Estimated by a model fitted to DFT

When a film of tetragonal CdSnAs2(100) on cubic InP(110) is calculated with estimated r²SCAN+rVV10, the W_sep is 0.87 J/m^2.
When a film of cubic LuIr2(111) on trigonal MgAl2C2(0001) is calculated with estimated r²SCAN+rVV10 (remark: this method failed a lab check: work of separation), the W_sep is 2.73 J/m^2.
We ran estimated r²SCAN+rVV10 on a film of tetragonal NbIr(101) on cubic Pd(111) and found that its W_sep is 4.97 J/m^2.
When a film of hexagonal Os(0001) on cubic KMgF3(100) is calculated with estimated r²SCAN+rVV10 (remark: this method failed a lab check: work of separation), the W_sep is 0.64 J/m^2.
We ran estimated r²SCAN+rVV10 on Pnma SrZrO3(010) on I4mm Pb2ZrTiO6(110) [perovskite (100)] and found that its W_sep is 2.93 J/m^2.
We ran estimated r²SCAN+rVV10 on Pm-3m ScPt(110) on Fm-3m KCl(100) (remark: this method failed a lab check: work of separation) and found that its W_sep is 0.4 J/m^2.
When a film of hexagonal TaB2(0001) on cubic HfMo2(110) is calculated with estimated r²SCAN+rVV10, the W_sep is 4.93 J/m^2.
We ran estimated r²SCAN+rVV10 on a film of rhombohedral Ga2O3(0001) on tetragonal HfO2(001) and found that its W_sep is 1.33 J/m^2.